Machine-learning estimates, not calculations

Q: What does estimated hybrid DFT (HSE06) give for Be on Si's site next to interstitial vanadium (V, which isn't a vacancy) in diamond cubic Si in Fd-3m?
A: The binding energy E_b for (Be_Si–vanadium_i)^{•} from Be_Si′′ + vanadium_i^{••} + h⁺ (> 0 is attractive) is 2.18 eV.